# Learned estimates of DFT results for real and hypothetical materials

InVO4 (indium vanadium oxide) [#13], fluorine incorporated on the oxygen sublattice
functional: ML-r2SCAN with HSE06 band edges
remark: further charges may be stable
transition level above valence band (+1/0): 2.39 eV

HgMnTe2 (mercury manganese telluride) [#115], (210) surface plane, from the bulk band edges
functional: ML-r2SCAN+rVV10
ionization potential: 5.47 eV

Cd3(C4O4)2(OH)2 [#12]
functional: ML-r2SCAN+rVV10
estimated band gap: 2.66 eV

Ni2SbSe3 [Pmma], neutral Se vacancy, Se-rich
functional: ML-r2SCAN+rVV10
formation energy: 1.97 eV

BaCaMnF7 (barium calcium manganese fluoride) [#69]
functional: ML-r2SCAN+U
electron effective mass: 10.7 m_e

β-AlGaO3/β-Al0.75In0.25GaO3 on a (−201) β-Al1.5Ga0.5O3 substrate
functional: an ML model of a dielectric-dependent hybrid with spin–orbit coupling
remark: this method failed a lab check
hole barrier from the first layer into the second: -0.34 eV

GaVO4 (gallium vanadium oxide) [#14]
functional: ML-r2SCAN
shear modulus: 42.3 GPa

Nb3Au on CdSe(10-10)
functional: ML-r2SCAN
interface energy: 0.57 J/m²